A fitted model's guesses for known or invented materials (not calculations).

- Ca2Ag2In (#12): ML-r2SCAN electronic DOS at the Fermi energy 0.57 per eV per atom
- CsAmTe2 (#166): ML-r²SCAN+rVV10 electronic DOS at the Fermi energy 0.7 per eV per atom
- VWMo3 (#63): ML-r2SCAN electronic DOS at the Fermi energy 0.45 per eV per atom
- BaAg4In6 (#187): ML-r2SCAN electronic DOS at the Fermi energy 0.33 per eV per atom